ML estimates for known or invented materials (not simulated directly):

- GaAsP (6.25% P)/Al0.4375Ga0.5625As0.5Sb0.5, coherently strained to (001)-oriented GaAs: ML-HSE06 + spin-orbit coupling (remark: this method failed a lab check) valence band lineup (GaAs0.9375P0.0625 measured from Al0.4375Ga0.5625As0.5Sb0.5) -0.48 eV
- InGaAs (62.5% In)/Al0.875Ga0.125As0.6875Sb0.3125, coherently strained to (001)-oriented InP: ML-HSE06 + spin-orbit coupling (remark: this method failed a lab check) valence band lineup (In0.625Ga0.375As measured from Al0.875Ga0.125As0.6875Sb0.3125) 0.09 eV
- AlP/In0.625Al0.375As0.125Sb0.875, coherently strained to (110)-oriented InAs: ML-HSE06 + spin-orbit coupling (remark: this method failed a lab check) valence band lineup (AlP measured from In0.625Al0.375As0.125Sb0.875) -1.06 eV
- AlGaAs (68.75% Al)/GaPSb (18.75% Sb), coherently strained to (001)-oriented GaAs: ML-HSE06 + spin-orbit coupling (remark: this method failed a lab check) valence band lineup (Al0.6875Ga0.3125As measured from GaP0.8125Sb0.1875) -0.40 eV
- InAs/In0.25Ga0.75As0.4375Sb0.5625, coherently strained to (001)-oriented InP0.6875Sb0.3125: ML-HSE06 + spin-orbit coupling (remark: this method failed a lab check) valence band lineup (InAs measured from In0.25Ga0.75As0.4375Sb0.5625) -0.43 eV
- In0.375Al0.4375Ga0.1875P/GaAsP (81.25% P), coherently strained to (001)-oriented Si: ML-HSE06 + spin-orbit coupling (remark: this method failed a lab check) valence band lineup (In0.375Al0.4375Ga0.1875P measured from GaAs0.1875P0.8125) -0.24 eV
- In0.3125Ga0.6875As0.1875Sb0.8125/InAs, coherently strained to (001)-oriented InAs: ML-HSE06 + spin-orbit coupling (remark: this method failed a lab check) valence band lineup (In0.3125Ga0.6875As0.1875Sb0.8125 measured from InAs) 0.59 eV
- GaAsSb (50% Sb)/In0.4375Al0.0625Ga0.5As0.875Sb0.125, coherently strained to (001)-oriented InP: ML-HSE06 + spin-orbit coupling (remark: this method failed a lab check) valence band lineup (GaAs0.5Sb0.5 measured from In0.4375Al0.0625Ga0.5As0.875Sb0.125) 0.25 eV
- In0.25Ga0.75As0.4375P0.5625/AlAs on InP(001): ML-HSE06 + spin-orbit coupling (remark: this method failed a lab check) valence band lineup (In0.25Ga0.75As0.4375P0.5625 measured from AlAs) 0.37 eV
- AlGaAs (18.75% Al)/Al0.1875Ga0.8125As0.8125P0.1875, coherently strained to (110)-oriented AlSb: ML-HSE06 + spin-orbit coupling (remark: this method failed a lab check) valence band lineup (Al0.1875Ga0.8125As measured from Al0.1875Ga0.8125As0.8125P0.1875) 0.02 eV
- In0.0625Al0.125Ga0.8125N/AlGaN (37.5% Al), coherently strained to (0001)-oriented In0.1875Al0.8125N: ML-HSE06 + spin-orbit coupling (remark: this method failed a lab check) valence band lineup (In0.0625Al0.125Ga0.8125N measured from Al0.375Ga0.625N) 0.24 eV
- In0.8125Ga0.1875As0.5P0.5/InGaSb (25% In), coherently strained to (001)-oriented GaSb: ML-HSE06 + spin-orbit coupling (remark: this method failed a lab check) valence band lineup (In0.8125Ga0.1875As0.5P0.5 measured from In0.25Ga0.75Sb) -0.70 eV
- GaSb/In0.125Al0.875As0.5625Sb0.4375, coherently strained to (110)-oriented GaSb: ML-HSE06 + spin-orbit coupling (remark: this method failed a lab check) valence band lineup (GaSb measured from In0.125Al0.875As0.5625Sb0.4375) 0.61 eV
- ZnCdSe (18.75% Zn)/In0.75Ga0.25As0.3125P0.6875, coherently strained to (001)-oriented InP: ML-HSE06 + spin-orbit coupling (remark: this method failed a lab check) valence band lineup (Zn0.1875Cd0.8125Se measured from In0.75Ga0.25As0.3125P0.6875) -0.48 eV
- In0.1875Al0.125Ga0.6875As0.9375P0.0625/AlGaAs (18.75% Al), coherently strained to (001)-oriented GaAs: ML-HSE06 + spin-orbit coupling (remark: this method failed a lab check) valence band lineup (In0.1875Al0.125Ga0.6875As0.9375P0.0625 measured from Al0.1875Ga0.8125As) 0.08 eV
- GaSb/In0.375Al0.625P on InP(001): ML-HSE06 + spin-orbit coupling (remark: this method failed a lab check) valence band lineup (GaSb measured from In0.375Al0.625P) 1.39 eV